# ML estimates (not calculations)

Formula  Space group  System  Theory  Remark  Result
CaZrHf₃N₅  R3m, #160  -  ML-r2SCAN  -  incompressibility 231 GPa
Ga₅As₃S₃  Pm3̄n, #223  arsenic-on-gallium antisite defect  ML-HSE06  further charges may be stable  (+/0) defect level above the top of the valence band 0.84 eV
Ni(BF4)F  C2/c  -  ML-r2SCAN+U and HSE06  -  low-frequency dielectric constant 3.84
elpasolite Cs₂KEuCl₆  -  -  ML-r2SCAN+rVV10  -  effective mass (holes) 4.6 m₀
Lu₃IrO  Pnma, #62  -  ML-r2SCAN  -  incompressibility 114 GPa
ZrRuTe  F-43m  -  ML-r2SCAN  -  electron effective mass 0.48 m₀
Th₂AuZnPt  P2₁/m, #11  -  ML-r2SCAN  -  incompressibility 102 GPa
Ba₇Si₃N₂  P2/m, #10  -  ML-r2SCAN  -  estimated VBM–CBM gap 0.00 eV
a-Si₀.₇₄Sc₀.₁₈Al₀.₀₈O₀.₉₇₄N₀.₅₉₇  -  -  ML-r2SCAN  a learned potential made the glass  form. energy -2.28 eV per atom
Ca₁₁MgSb₉  I4/mmm, #139  -  ML-r2SCAN+rVV10  -  shear elastic modulus 23.1 GPa
amorphous 71HfO₂–29GeO₂ (mol%)  -  -  ML-r2SCAN  a learned potential made the glass  static dielectric constant 15.1
KCa2Ni2Ru4Sb6  I4/mmm  -  ML-r2SCAN  -  shear elastic modulus 33.3 GPa